Estimates, from a fitted model

# ML-estimated bandgap [electron volts]; ML-estimated relative permittivity; ML-estimated mean atomic volume [Å³]
Ca3ErP3 (calcium erbium phosphide): 1.34 19.2 23.7
KNaMgO2 (potassium sodium magnesium oxide): 4.57 9.9 14.62
NaCoSeF: 1.97 10.2 16.56
Er0.05Yb5.95N8O49: 3.36 5.2 15.74
ErCsMgTe3 (erbium cesium magnesium telluride): 2.12 11.0 36.5
Ba3Ag4S5 (barium silver sulfide): 2.24 13.9 24.8
K2In2SiS6: 3.26 8.8 26.4
SrMnI5O16: 2.37 9.9 15.21
K3RbMnCl6 (potassium rubidium manganese chloride): 5.12 6.0 29.1
CdClF: 5.61 9.5 17.98
Gd2SiCrO6: 2.62 14.2 11.48
Li4Al2In4Si2S15: 3.65 8.6 21.7
Cd2HgI4 (cadmium mercury iodide): 2.74 10.3 37.5
Sm2SiB2Se8: 2.10 12.9 22.9
Cu3AsS3Se: 1.11 13.7 19.08
Cu0.25Ba0.75O (copper barium oxide): 1.77 18.8 18.08